Machine-learning estimates, not calculations

Formula  Method  Remark  Result
P63/mmc Ta4AlC3(0001) on P63mc ZnO(0001)A  surrogate r2SCAN+rVV10  this method failed a lab check: work of separation  ideal work of separation (W_sep) 4.11 J m-2
film of L12 VIr3(110) on antifluorite Rh2P(110)  surrogate r2SCAN+rVV10  -  ideal work of separation (W_sep) 4.6 J m-2
film of Zr(0001) on B-terminated NbB2(0001)  surrogate r2SCAN+rVV10  this method has passed no lab check, and failed one on pairs that react  separation work 7.1 J m-2
film of α-Ta(110) on cubic Rb3AuO(110)  surrogate r2SCAN+rVV10  this method failed a lab check: work of separation  ideal work of separation (W_sep) 0.35 J m-2
film of tetragonal CuAu(001) on tetragonal BiOCl(001)  surrogate r2SCAN+rVV10  this method failed a lab check: work of separation  ideal work of separation (W_sep) 0.68 J m-2
film of hexagonal InN(0001)A on rhombohedral RbHoSe2(0001)  surrogate r2SCAN+rVV10  -  ideal work of separation (W_sep) 0.37 J m-2
film of fcc Pt(100) on cubic Ir3Ge7(100)  surrogate r2SCAN+rVV10  -  ideal work of separation (W_sep) 3.87 J m-2
film of trigonal Ag2F(01-11) on orthorhombic BaBr2(001)  surrogate r2SCAN+rVV10  this method failed a lab check: work of separation  ideal work of separation (W_sep) 0.68 J m-2
film of hexagonal Tb(10-10) on orthorhombic VB(010)  surrogate r2SCAN+rVV10  -  ideal work of separation (W_sep) 3.9 J m-2
film of L12 NbIr3(111) on cubic ScAl3(100)  surrogate r2SCAN+rVV10  -  ideal work of separation (W_sep) 4.7 J m-2
film of orthorhombic RuB2(001) on hexagonal Pd2Si(10-10)  surrogate r2SCAN+rVV10  -  ideal work of separation (W_sep) 4.04 J m-2
Pm-3n Cr3Si(110) on I4mm BaSrTi2O6(100) [perovskite (110)]  surrogate r2SCAN+rVV10  this method failed a lab check: work of separation  ideal work of separation (W_sep) 2.33 J m-2
Pm-3m NdZn(111) on R-3 Ba2BiSbO6(01-12)  surrogate r2SCAN+rVV10  this method failed a lab check: work of separation  ideal work of separation (W_sep) 2.1 J m-2
film of cubic HfO2(111) on hexagonal InN(0001)B  surrogate r2SCAN+rVV10  -  ideal work of separation (W_sep) 2.42 J m-2
film of hexagonal BN(0001) on triclinic Ca2V2O7(001)  surrogate r2SCAN+rVV10  -  ideal work of separation (W_sep) 0.35 J m-2
film of cubic YPt3(100) on face-centered cubic Ag(111)  surrogate r2SCAN+rVV10  -  ideal work of separation (W_sep) 2.89 J m-2
Pm-3m Na3OCl(100) on Pnma AlO2H(100)  surrogate r2SCAN+rVV10  -  ideal work of separation (W_sep) 1.06 J m-2
film of L10 NbIr(100) on orthorhombic AlGaN2(100) [wurtzite (11-20)]  surrogate r2SCAN+rVV10  this method failed a lab check: work of separation  ideal work of separation (W_sep) 3.07 J m-2
film of cubic ZnS(110) on cubic AlP(100)  surrogate r2SCAN+rVV10  -  ideal work of separation (W_sep) 0.93 J m-2
film of face-centered cubic Ag(100) on cubic LuRh2(110)  surrogate r2SCAN+rVV10  -  ideal work of separation (W_sep) 2.62 J m-2
Cmcm CaTi2O4(010) on Fm-3m ScN(100)  surrogate r2SCAN+rVV10  this method failed a lab check: work of separation  ideal work of separation (W_sep) 1.99 J m-2
film of cubic YPt3(100) on tetragonal Ti5Te4(100)  surrogate r2SCAN+rVV10  -  ideal work of separation (W_sep) 2.18 J m-2
I41md TaP(103) on F-43m InSb(110)  surrogate r2SCAN+rVV10  this method failed a lab check: work of separation  ideal work of separation (W_sep) 0.86 J m-2
film of orthorhombic Sr2Nb2O7(010) on cubic ZnAl2O4(110)  surrogate r2SCAN+rVV10  -  ideal work of separation (W_sep) 1.2 J m-2
film of orthorhombic Ca2Si(001) on M-LiTa3O8(110)  surrogate r2SCAN+rVV10  -  ideal work of separation (W_sep) 1.54 J m-2
Cmcm ZrGe2(021) on Pm-3m ZrRh3(110)  surrogate r2SCAN+rVV10  -  ideal work of separation (W_sep) 3.77 J m-2
film of tetragonal Fe2B(101) on monoclinic LaNbO4(110)  surrogate r2SCAN+rVV10  this method failed a lab check: work of separation  ideal work of separation (W_sep) 1.07 J m-2
film of MoSi2-type TaNi2(110) on body-centered tetragonal In(101)  surrogate r2SCAN+rVV10  -  ideal work of separation (W_sep) 2.55 J m-2
film of bcc Nb(110) on tetragonal Ag2BaGeS4(001)  surrogate r2SCAN+rVV10  this method failed a lab check: work of separation  ideal work of separation (W_sep) 2.46 J m-2
film of CsCl-type HoHg(111) on cubic LuRh2(111)  surrogate r2SCAN+rVV10  -  ideal work of separation (W_sep) 3.94 J m-2
I4/mcm SrS2(001) on P42/mnm MnO2(100)  surrogate r2SCAN+rVV10  -  ideal work of separation (W_sep) 1.33 J m-2
film of hexagonal Tc(0001) on cubic NbN(100)  surrogate r2SCAN+rVV10  -  ideal work of separation (W_sep) 3.33 J m-2